# Output of a DFT surrogate (not calculations)

compound  symmetry  functional  mean interband ε″ (800–2500 nm)
Ca5Hf6N20Zr9  P63/mmc, no. 194  ML-r2SCAN meta-GGA  20.0
Ca2Zr3Al4Ir2Pd4Pt  R3m  ML-r2SCAN meta-GGA  31.1
CoTa5W4  P4/mmm, no. 123  ML-r2SCAN meta-GGA  43.4
Ca4Ga3Ge4  C2/m, no. 12  ML-r2SCAN meta-GGA  18.2
Sr2ZrPd2Pt7  R-3m  ML-r2SCAN meta-GGA  46.1
Ca3Mg4Sr2  P-3m1, no. 164  ML-r2SCAN meta-GGA  21.9
Ga3Sr3Zn8  Immm, no. 71  ML-r2SCAN meta-GGA  52.0
Ge2Ir2Sr  I4/mmm, no. 139  ML-r2SCAN meta-GGA  14.7
Al2NiSn6P3  Cmcm  ML-r2SCAN meta-GGA  24.5
Au2GaInNi2Zr2  P-4m2, no. 115  ML-r2SCAN meta-GGA  28.6
AgAlLaPd2  I-4m2, no. 119  ML-r2SCAN meta-GGA  39.2
Y5Mg24  I-43m  ML-r2SCAN meta-GGA  58.9
Sc2SiAs3  P-4m2  ML-r2SCAN meta-GGA  17.7
Cu5Mg5Pd3Pt5Rh2  Pmmm, no. 47  ML-r2SCAN meta-GGA  41.3
YTi8Ga3Ge3  P21/c  ML-r2SCAN meta-GGA  31.0
Y3PdIr3Si2  P-62m  ML-r2SCAN meta-GGA  31.6
Ba2Cs2GePd3Zn3  Fmmm, no. 69  ML-r2SCAN meta-GGA  23.4
C2FY2  C2/c, no. 15  ML-r2SCAN meta-GGA  12.4
RuTiV2  Immm, no. 71  ML-r2SCAN meta-GGA  34.1
Mg6PdAl2  P-62m  ML-r2SCAN meta-GGA  63.2
Zn6TaPt5  Immm  ML-r2SCAN meta-GGA  44.6
AcCe2LaN4  P2/m, no. 10  ML-r2SCAN meta-GGA  7.1
Cr4GaPSe2  P2/m, no. 10  ML-r2SCAN meta-GGA  18.7
C5ClHfNbWZr  I4mm, no. 107  ML-r2SCAN meta-GGA  19.9
Ag5MgSb2  Immm, no. 71  ML-r2SCAN meta-GGA  27.4
Mg2La5WB2  P4/mbm  ML-r2SCAN meta-GGA  39.7
AlNi2Pd5  Pbam, no. 55  ML-r2SCAN meta-GGA  54.3
PPbPd5  P4/mmm, no. 123  ML-r2SCAN meta-GGA  33.6
Al2OZr3  P4132, no. 213  ML-r2SCAN meta-GGA  36.0
Au2CaSnZn4Zr2  Pmmn, no. 59  ML-r2SCAN meta-GGA  30.2
Ca2Ga2Mg2N  I41/amd, no. 141  ML-r2SCAN meta-GGA  13.5
N6Nb5  P63/mcm, no. 193  ML-r2SCAN meta-GGA  16.9